Values estimated by a neural network (not calculations):

At the ML-r2SCAN+rVV10 level, amorphous Fe65Co35 oxynitride with 50% N (remark: a learned potential made the glass) shows a formation energy of -0.71 eV/atom. According to ML-r2SCAN+rVV10, amorphous Si84B13Al3 oxide (remark: a learned potential made the glass) has a formation energy of -2.92 eV/atom. At the ML-r2SCAN+rVV10 level, amorphous Te-Se-Ge (45 at.% Se and 10 at.% Ge, balance Te) (remark: a learned potential made the glass) shows a formation energy of 0.01 eV/atom. At the ML-r2SCAN+rVV10 level, amorphous SiC3.684N0.579 (mass density 2.565 g cm⁻³) (remark: a learned potential made the glass) shows a formation energy of 0.30 eV/atom. According to ML-r2SCAN+rVV10, amorphous hafnium indium tantalum germanium oxide (In/(Hf+In+Ta+Ge) = 0.17, Ta/(Hf+In+Ta+Ge) = 0.14, Ge/(Hf+In+Ta+Ge) = 0.11) (remark: a learned potential made the glass) has a formation energy of -3.12 eV/atom. At the ML-r2SCAN level, amorphous Ni-Ta-B (30 at.% Ta and 25 at.% B, balance Ni) (remark: a learned potential made the glass) shows a formation energy of -0.24 eV/atom. At the ML-r2SCAN+rVV10 level, amorphous Al-Sb-As-Ge (33 at.% Sb, 13 at.% As and 4 at.% Ge, balance Al) (remark: a learned potential made the glass) shows a formation energy of -0.18 eV/atom. According to ML-r2SCAN+rVV10, amorphous Al₂O₃-doped TiO₂ (7 mol% Al₂O₃) (remark: a learned potential made the glass) has a formation energy of -3.29 eV/atom. At the ML-r2SCAN+rVV10 level, amorphous IGZO (Ga:In:Zn = 60:22:18) (remark: a learned potential made the glass) shows a formation energy of -1.88 eV/atom. According to ML-r2SCAN, amorphous Fe-B-Cu (24 at.% B and 5 at.% Cu, balance Fe) (remark: a learned potential made the glass) has a formation energy of 0.03 eV/atom. According to ML-r2SCAN+rVV10, amorphous silicon phosphorus oxide (P/(Si+P) = 0.36) (remark: a learned potential made the glass) has a formation energy of -2.69 eV/atom. According to ML-r2SCAN, amorphous Cu-W-In (18 at.% W and 12 at.% In, balance Cu) (remark: a learned potential made the glass) has a formation energy of 0.29 eV/atom. According to ML-r2SCAN, amorphous Co-Zr-Si-B (22 at.% Zr, 14 at.% Si and 5 at.% B, balance Co) (remark: a learned potential made the glass) has a formation energy of -0.23 eV/atom. According to ML-r2SCAN+rVV10, amorphous aluminum phosphorus barium oxide (P/(Al+P+Ba) = 0.3, Ba/(Al+P+Ba) = 0.07) (remark: a learned potential made the glass) has a formation energy of -2.99 eV/atom. According to ML-r2SCAN+rVV10, amorphous Sb31Hf69 (remark: a learned potential made the glass) has a formation energy of -0.35 eV/atom. At the ML-r2SCAN+rVV10 level, amorphous tin germanium indium oxide (Ge/(Sn+Ge+In) = 0.22, In/(Sn+Ge+In) = 0.06) (remark: a learned potential made the glass) shows a formation energy of -1.71 eV/atom.